{"formula": "Ca2SiSe4", "sg": "P21/m", "case": "Se on Si's site, in the growth that favours it most", "xc": "ML-r2SCAN+rVV10 with HSE06 band edges", "remark": "further charges may be stable", "formation energy with Fermi level in mid gap [eV]": 1.48}